Surrogate-model predictions

Task: estimate the ML-HSE06 hybrid DFT result for La on Hf's site next to W on Hf's site in HfO2 in Pca21 (remark: shallow levels aren't counted).
Answer: (1+/2+) thermodynamic transition level above the valence band edge 0.45 eV

Task: estimate the ML-HSE06 hybrid DFT result for a nearest-neighbor P_O–Re_Al pair in θ-alumina (remark: shallow levels aren't counted).
Answer: (2-/1-) thermodynamic transition level above the valence band edge 6.25 eV

Q: What does ML-predicted HSE06 hybrid DFT give for a nearest-neighbor Cr_i–Fe_i pair in β-gallium oxide (remark: shallow levels aren't counted)?
A: The (2+/3+) thermodynamic transition level above the valence band edge is 2.28 eV.

Q: What does ML-predicted HSE06 hybrid DFT give for a nearest-neighbor P_Si–H_i pair in α-quartz silica (remark: shallow levels aren't counted)?
A: The (0/2+) thermodynamic transition level above the valence band edge is 3.31 eV.

Q: What does ML-HSE06 hybrid DFT give for Li on Hf's site next to N on O's site in HfZrO4 in Pc (an ordered alloy) (remark: shallow levels aren't counted)?
A: The (2-/1-) thermodynamic transition level above the valence band edge is 2.71 eV.

Task: estimate the surrogate HSE06 hybrid DFT result for C on O's site next to interstitial O in monoclinic ZrO2 in P21/c (remark: shallow levels aren't counted).
Answer: (0/2+) thermodynamic transition level above the valence band edge 3.42 eV